Rough figures, taken from calculations and perturbed at random

[approximate hybrid DFT (HSE06)] MgO (space group Fm-3m), B on Mg's site (remark: some electrons of B_Mg(-2) may be the host's own): E(2-/-) - E_VBM = 7.24 eV
[approximate hybrid DFT (HSE06)] hexagonal La2O3 (space group No. 164), H_i–Hf_La (remark: a level of Hf_La–H_i(-1) may be missing): E(-/0) - E_VBM = 5.27 eV
[approximate hybrid DFT (HSE06)] ordered Hf0.5Zr0.5O2 (space group No. 7), Si_Hf, an ordered alloy (remark: some electrons of Si_Hf(-2) may be the host's own): E(2-/-) - E_VBM = 5.35 eV
[approximate hybrid DFT (HSE06)] cubic Y2O3 (space group No. 206), O_i–Zr_Y: E(-/+) - E_VBM = 1.53 eV
[approximate hybrid DFT (HSE06)] zinc-blende Si0.5Ge0.5, O_i–Vac_Ge, an ordered alloy (remark: the host may rearrange around v_Ge–O_i(-1); v_Ge–O_i(-2) can rearrange into a lower defect; the host may rearrange around v_Ge–O_i(-2); v_Ge–O_i can rearrange into a lower defect): E(2-/-) - E_VBM = 0.92 eV
[approximate hybrid DFT (HSE06)] 4H-SiC (space group P63mc), Si on C's site next to vanadium (V, which isn't a vacancy) on Si's site: E(-/0) - E_VBM = 1.94 eV
[approximate hybrid DFT (HSE06)] low quartz (SiO2), P_Si–Mg_Si (remark: the host may rearrange around Mg_Si–P_Si(-3); Mg_Si–P_Si(-3) may not be converged): E(3-/-) - E_VBM = 7.95 eV
[approximate hybrid DFT (HSE06)] theta-Al2O3, Vac_Al–F_O: E(-/0) - E_VBM = 1.34 eV